Estimated by a model fitted to DFT

VRh3(110) deposited on HgCdO2(100) was studied in ML-estimated r²SCAN+rVV10 (remark: this method failed a lab check: work of separation), where its work of separation equals 2.72 J/m².
Within ML-estimated r²SCAN+rVV10, HfB12(111) deposited on rhombohedral LaAlO3(10-11) (remark: this method failed a lab check: work of separation) is found to have a work of separation of 1.59 J/m².
Within ML-estimated r²SCAN+rVV10, Ta2GaC(0001) deposited on Ru2Si(001) is found to have a work of separation of 5.29 J/m².
Within ML-estimated r²SCAN+rVV10, TiTc(100) deposited on CrSb(0001) is found to have a work of separation of 4.35 J/m².
hexagonal MoTe2(0001) deposited on CaPtO3(001) was studied in ML-estimated r²SCAN+rVV10, where its work of separation equals 0.38 J/m².
Within ML-estimated r²SCAN+rVV10, NdCd(110) deposited on Ti5Si3(10-11) is found to have a work of separation of 2.5 J/m².
hexagonal GaN(10-10) deposited on RuAs2(010) was studied in ML-estimated r²SCAN+rVV10, where its work of separation equals 1.79 J/m².
Within ML-estimated r²SCAN+rVV10, I4/mmm NbGa3(101) on I4/mmm Ba2ZrO4(001) (remark: this method failed a lab check: work of separation) is found to have a work of separation of 0.93 J/m².